Machine-learning estimates, not calculations

| formula | theory | remark | work of separation [J/m²] |
|---|---|---|---|
| Bi₂TeO₅(100) grown on Cs₂O(10-14) | ML-estimated r2SCAN+rVV10 | - | 0.4 |
| RbTmO₂(10-11) grown on GaSe(0001) [P6₃/mmc] | ML-estimated r2SCAN+rVV10 | - | 0.3 |
| Pd(111) on Ti-ended CaTiO3(010) (orthorhombic perovskite structure) | ML-estimated r2SCAN+rVV10 | this method failed a lab check: a work of adhesion's change between two substrates | 1.3 |
| I41md TaAs(101) on P63/mmc Ta3AlC2(0001) | ML-estimated r2SCAN+rVV10 | - | 4 |
| YSb(100) grown on SrAl₄O₇(001) | ML-estimated r2SCAN+rVV10 | this method failed a lab check: work of separation | 1.1 |
| V(110) grown on LiO(0001) | ML-estimated r2SCAN+rVV10 | this method failed a lab check: work of separation | 0.9 |
| BaAg₂(011) grown on Nb₂₁S₈(110) | ML-estimated r2SCAN+rVV10 | - | 1.9 |
| Fe₄N(110) grown on α-W(100) | ML-estimated r2SCAN+rVV10 | - | 5.2 |
| I4/mcm CuAl2(110) on I4/mcm Ni2B(110) | ML-estimated r2SCAN+rVV10 | - | 4.1 |
| YGa₂(0001) grown on YPt₃(110) | ML-estimated r2SCAN+rVV10 | - | 4.3 |
| Pnma NiGe(101) on R-3m RbDyS2(0001) | ML-estimated r2SCAN+rVV10 | this method failed a lab check: work of separation | 0.4 |
| P4/nmm HfSiS(001) on P63/mmc Sm(0001) | ML-estimated r2SCAN+rVV10 | - | 1.9 |
| Rh₂O₃(100) grown on HfS₃(001) | ML-estimated r2SCAN+rVV10 | - | 1.1 |
| Pd₃Sn(110) grown on Ba₂CaWO₆(110) | ML-estimated r2SCAN+rVV10 | this method failed a lab check: work of separation | 1.3 |
| Y₂C(0001) grown on LiO(10-10) | ML-estimated r2SCAN+rVV10 | this method failed a lab check: work of separation | 5.6 |
| YSi(010) grown on cubic C(111) | ML-estimated r2SCAN+rVV10 | this method failed a lab check: work of separation | 3.6 |
| Fe(100) grown on LiPb(11-20) | ML-estimated r2SCAN+rVV10 | - | 2.4 |
| TaB₂(10-12) grown on SrMg(110) | ML-estimated r2SCAN+rVV10 | - | 2.3 |
| NiGe(101) grown on trigonal La₂O₃(0001) | ML-estimated r2SCAN+rVV10 | this method failed a lab check: work of separation | 1 |
| Na(110) grown on HfB₂(11-20) | ML-estimated r2SCAN+rVV10 | - | 1.6 |
| PbBr₂(001) grown on YCuS₂(100) | ML-estimated r2SCAN+rVV10 | - | 0.5 |
| GaS(0001) grown on Ba₂PbO₄(112) | ML-estimated r2SCAN+rVV10 | - | 0.3 |
| Rh(100) grown on InP(111)B | ML-estimated r2SCAN+rVV10 | this method failed a lab check: work of separation | 3.9 |
| TiN(100) grown on CuRhO₂(11-20) | ML-estimated r2SCAN+rVV10 | this method failed a lab check: work of separation | 2.2 |